compound & space group & case & method & remark & result \\
\hline
CuRh4Si & C2/m & (11-2) surface & ML-DFT (r2SCAN) & - & work function φ 4.98 eV \\
Pt$_{3}$Sn(111) in contact with HfO$_{2}$($\bar{1}$11) (baddeleyite type) & - & - & ML-r²SCAN+rVV10 with HSE06 band edges & - & n-type barrier height 2.50 eV \\
Zr$_{3}$Sr/Al$_{2}$O$_{3}$ stack & - & - & ML-DFT (r2SCAN) & a learned potential made the glass & W$_{sep}$ (unrelaxed) 2.52 J m-2 \\
MnHf15O32 & Cc & - & ML-DFT (r2SCAN) & without LO-TO splitting & ω$_{max}$(Γ) 790 cm^-1 \\
Ga2AlN3 & Cmc21 & N vacancy & ML-hybrid DFT (HSE06) & further charges may be stable & donor level (+/0) above E$_{v}$ 3.44 eV \\
a-C$_{0.86}$Y$_{0.08}$H$_{0.06}$ (density 2.901 g/cm³) & - & - & ML-r²SCAN+rVV10 & a learned potential made the glass & elastic modulus (E) 479 GPa \\
tetragonal Fe$_{9}$Ni$_{3}$As$_{4}$Pd$_{13}$(110) surface & I422, #97 & - & an ML model of the study of adsorption in HSE06 (starting from r²SCAN's structures) & - & E$_{ads}$ of OH (HSE06) -0.21 eV \\
Gd7DyCl8O8 & Fmm2 & (010) surface & ML-DFT (r2SCAN) & - & specific surface energy 0.47 J m-2 \\
monoclinic Cu$_{2}$SnTaTe$_{5}$(001) surface & P2, #3 & - & ML-DFT (r2SCAN) & - & r²SCAN ΔE$_{ads}$(H) 0.25 eV \\
tetragonal Ti$_{2}$MnFeIr$_{2}$Pd$_{2}$ & P$\bar{4}$m2, #115 & - & ML-DFT (r2SCAN) & - & unscreened plasma frequency 3.41 eV \\
tetragonal Ag$_{2}$NiGeS$_{4}$ & I$\bar{4}$, #82 & Ag–Ni antisite pair, charge: 0 & ML-DFT (r2SCAN) & - & site-exchange energy for two neighboring atoms 0.38 eV \\
orthorhombic InSi$_{3}$As$_{3}$ & Pmn2$_{1}$, #31 & - & ML-r²SCAN+rVV10 & - & G 33.3 GPa \\
PtGa$_{2}$/InP(001) interface & - & - & ML-DFT (r2SCAN) & - & specific interfacial energy 0.76 J m-2 \\
monoclinic Rb$_{2}$HPO$_{3}$·H$_{2}$O & P2$_{1}$/c, #14 & - & ML-hybrid DFT (HSE06) & - & predicted bandgap 6.91 eV \\
Sr3Ta2O8 & C2/m & N on O's site, in the growth that favours it most & ML-r²SCAN with HSE06 band edges & further charges may be stable & formation energy (E$_{F}$ = E$_{g}$/2) 1.59 eV \\
amorphous silicon scandium oxynitride (Si$_{0.54}$Sc$_{0.46}$O$_{0.922}$N$_{0.565}$) & - & - & ML-DFT (r2SCAN) & a learned potential made the glass & formation energy -2.50 eV atom⁻¹ \\
orthorhombic Ti$_{8}$Al$_{2}$SbN$_{4}$ & Pmm2, #25 & - & ML-DFT (r2SCAN) & - & incompressibility 165 GPa \\
rhombohedral Li$_{2}$In$_{3}$AgGe$_{6}$P$_{12}$ & R$\bar{3}$m, #166 & - & ML-DFT (r2SCAN) & - & incompressibility 70 GPa \\
Gd3InO6 & Cmc21 & - & ML-r²SCANh & without LO-TO splitting & ω$_{max}$(Γ) 615 cm^-1 \\
Lu3Cu3Bi4 & I-43d & Bi on Lu's site, in the growth that favours it most & ML-r²SCAN+rVV10 with HSE06 band edges & further charges may be stable & formation energy (E$_{F}$ = E$_{g}$/2) 1.54 eV \\
monoclinic Sb$_{5}$Se$_{8}$ & P2, #3 & - & ML-r²SCAN+rVV10 & - & predicted bandgap 0.00 eV \\
junction between CaSn$_{0.25}$Zr$_{0.75}$O$_{3}$ and Pb$_{0.5}$Ba$_{0.5}$SnO$_{3}$ grown on BaTiO$_{3}$(001) & - & - & an ML model of a dielectric-dependent hybrid+SOC & this method failed a lab check & valence band lineup (CaZr$_{0.75}$Sn$_{0.25}$O$_{3}$ measured from Ba$_{0.5}$Pb$_{0.5}$SnO$_{3}$) -0.59 eV \\
Re(0001) in contact with tugarinovite-structured MoO$_{2}$($\bar{1}$01) & - & - & ML-r²SCAN+rVV10 & this method failed a lab check & work of separation W$_{sep}$ 2.33 J m-2 \\
monoclinic MnNbO$_{4}$(001) surface & P2$_{1}$, #4 & - & ML-r²SCAN+U+rVV10 & - & VBM depth below vacuum 7.01 eV \\
Sb(0001) on RhSi(001) (FeSi structure) & - & - & ML-r²SCAN+rVV10 & this method failed a lab check & work of separation W$_{sep}$ 0.97 J m-2 \\
SrO(100) (Fm$\bar{3}$m) on Pr$_{2}$O$_{3}$(01$\bar{1}$1) (P$\bar{3}$m1) & - & - & ML-r²SCAN+rVV10 with HSE06 band edges & 4f levels left out & valence band lineup (SrO measured from Pr$_{2}$O$_{3}$) 0.25 eV \\
monoclinic Bi$_{2}$Mo$_{3}$Te$_{3}$ & P2$_{1}$/m, #11 & - & ML-r²SCAN+rVV10 & - & G 16.8 GPa \\
trigonal BiGeAsO$_{6}$ & P312, #149 & - & ML-HSEsol & - & predicted bandgap 3.85 eV \\
tetragonal Y$_{8}$Al$_{2}$Zn$_{7}$Au$_{3}$ & P4$_{2}$/n, #86 & - & ML-DFT (r2SCAN) & - & predicted bandgap 0.00 eV \\
ZrVSi/GaSb(001) interface & - & - & ML-DFT (r2SCAN) & - & specific interfacial energy 0.44 J m-2 \\
Ba3MgSi2 & Ibam & - & ML-DFT (r2SCAN) & - & conduction-band effective mass 0.33 mₑ \\
monoclinic SrMn$_{3}$O$_{4}$ & C2/c, #15 & - & ML-DFT (r2SCAN) & - & average linear thermal expansion coefficient at 300 K 11.6 ×10⁻⁶ K⁻¹ \\